Provenance: each value below was estimated by a machine-learned model emulating the named method, and none was calculated or measured. Some random noise has been added.

Turning to RuAl(110)/rhombohedral perovskite-type LaAlO3(10-14) with C at a coverage of 0.50 ML between film and substrate (remark: this method failed a lab check: a work of adhesion's change between two substrates), the ML-r2SCAN+rVV10 relaxed work of adhesion amounts to 1.49 J m-2.
Modelling Au(111) deposited over 2.0e14 atoms/cm² of Cl on fluorite-type SrF2(111) (remark: not checked against measurements) with ML-DFT (r2SCAN), one finds that the relaxed separation work (lower of the values for leaving the impurity on the film or on the substrate) is 0.1 J m-2.
The predicted relaxed work of adhesion for Sr(001)/rock salt-type TiC(001) with a sheet density of 3.6e14 C atoms per cm² between film and substrate (remark: not checked against measurements), using ML-DFT (r2SCAN), is 1.6 J m-2.
Note on a layer of Ir(111) on a substrate of ruthenium diboride-type OsB2(210) with 8.8 atoms/nm² of F sandwiched between them (remark: not checked against measurements): relaxed interfacial work of separation with ML-DFT (r2SCAN) is 0.8 J m-2.
For Be(0001) bonded to aluminium diboride-type YB2(10-11) with Ti at 12.7 atoms per nm² in between (remark: this method has passed no lab check, and failed one on pairs that react), we find the ML-r2SCAN+rVV10 work of separation (relaxed separated slabs minus the joined interface, per unit area, with the impurity on its preferred side) to be 3.7 J m-2.
Property: relaxed work of adhesion; system: Al3Sc(111) in contact with rhombohedral oxyfluoride-type YOF(0001) across an interface containing 8.1 atoms of B per square nanometre (remark: not checked against measurements); ML-DFT (r2SCAN) value: 0.4 J m-2.
In ML-r2SCAN+rVV10, the relaxed interfacial work of separation associated with a layer of Cd(0001) on a substrate of matlockite-type LaOBr(001) with 3.5 atoms/nm² of C sandwiched between them (remark: this method failed a lab check: a work of adhesion's change between two substrates) is 0.4 J m-2.
The ML-r2SCAN+rVV10 result for the relaxed interfacial work of separation of a layer of Au(111) on a substrate of rutile-type SnO2(110) with N impurities at 3.5e14 cm⁻² sandwiched between them (remark: this method failed a lab check: a work of adhesion's change between two substrates) is about 0.8 J m-2.
The value we adopt for the ML-r2SCAN+rVV10 impurity-modified work of separation of Co(0001) bonded to In2O3(01-12) (corundum type) with a sheet density of 4.7e14 S atoms per cm² in between (remark: this method failed a lab check: a work of adhesion's change between two substrates) is 0.52 J m-2.
The ML-r2SCAN+rVV10 relaxed interfacial work of separation for Au(111) deposited over N impurities at 4.2e14 cm⁻² on rhombohedral trifluoride-type AlF3(01-12) (remark: this method failed a lab check: a work of adhesion's change between two substrates) is about 0.4 J m-2.
[ML-DFT (r2SCAN)] The relaxed interfacial work of separation for NiAl(110) deposited over 13.4 atoms of O per square nanometre on rhenium diboride-type ReB2(11-20) (remark: not checked against measurements) is 1.5 J m-2.
